Output of a DFT surrogate for known or invented materials:

compound	theory	remark	electron Schottky barrier [eV]
CaSi deposited on AlGaN2(10-10)	ML-r²SCAN with HSE06 band edges	this method failed a lab check	1.6
Nb3Se4 deposited on Si(111)	ML-r²SCAN with HSE06 band edges	this method failed a lab check	0.4
V2C deposited on InGaAs2(001)	ML-r²SCAN with HSE06 band edges	this method failed a lab check	-0.1
Ti3Pt5 deposited on F-terminated diamond(001)	ML-r²SCAN with HSE06 band edges	this method failed a lab check	0.8
Er5Si3 deposited on AlGaSb2(001)	ML-r²SCAN with HSE06 band edges	this method failed a lab check; 4f levels left out	0.3
Sc5Sn3 deposited on Ge(111)	ML-r²SCAN with HSE06 band edges	this method failed a lab check	0.4
Nb5Si3 deposited on β-Ga2O3(001)	ML-r²SCAN with HSE06 band edges	this method failed a lab check	0.3
MgY deposited on β-Ga2O3(001)	ML-r²SCAN with HSE06 band edges	this method failed a lab check	-0.1
ErPt2 deposited on Ge(111)	ML-r²SCAN with HSE06 band edges	this method failed a lab check; 4f levels left out	0.5
VB deposited on In2AsP(110)	ML-r²SCAN with HSE06 band edges	this method failed a lab check	-0.1
VNi2 on AlGaSb2(110)	ML-r²SCAN with HSE06 band edges	this method failed a lab check	0.4
YAu on β-Ga2O3(-201)	ML-r²SCAN with HSE06 band edges	this method failed a lab check	-0.3
YTe deposited on ZnO(0001)	ML-r²SCAN with HSE06 band edges	this method failed a lab check	-0.4
YAs on 6H-SiC(000-1)	ML-r²SCAN with HSE06 band edges	this method failed a lab check	2.5
Gd5Si3 deposited on GaN(000-1)	ML-r²SCAN with HSE06 band edges	this method failed a lab check; 4f levels left out	0.7
WC deposited on Si(111)	ML-r²SCAN with HSE06 band edges	this method failed a lab check	0.5
Ni2P deposited on O-terminated diamond(110)	ML-r²SCAN with HSE06 band edges	this method failed a lab check	3.6
Ni2Ge deposited on AlN(000-1)	ML-r²SCAN with HSE06 band edges	this method failed a lab check	3.2
Mo deposited on c-BN(001)	ML-r²SCAN with HSE06 band edges	this method failed a lab check	3.4
La on GaN(0001)	ML-r²SCAN with HSE06 band edges	this method failed a lab check	0.5
ScPd3 deposited on GaAs(001)	ML-r²SCAN with HSE06 band edges	this method failed a lab check	0.5
ScB2 deposited on O-terminated diamond(001)	ML-r²SCAN with HSE06 band edges	this method failed a lab check	3.6
HfRh3 deposited on BeTe(001)	ML-r²SCAN with HSE06 band edges	this method failed a lab check	2.0
RhSi deposited on diamond(111)	ML-r²SCAN with HSE06 band edges	this method failed a lab check	4.5
Sc2Sb deposited on 6H-SiC(0001)	ML-r²SCAN with HSE06 band edges	this method failed a lab check	0.9
NbGe2 on diamond(110)	ML-r²SCAN with HSE06 band edges	this method failed a lab check	4.3
Ni4B3 deposited on In2AsP(110)	ML-r²SCAN with HSE06 band edges	this method failed a lab check	-0.2
NbRh3 deposited on Ge(111)	ML-r²SCAN with HSE06 band edges	this method failed a lab check	0.6
Nb3Pb on In2AsP(001)	ML-r²SCAN with HSE06 band edges	this method failed a lab check	0.0
Ti2In5 deposited on 6H-SiC(000-1)	ML-r²SCAN with HSE06 band edges	this method failed a lab check	1.5
YZn on diamond(001)	ML-r²SCAN with HSE06 band edges	this method failed a lab check	4.5
ZrIr3 on Si(111)	ML-r²SCAN with HSE06 band edges	this method failed a lab check	0.5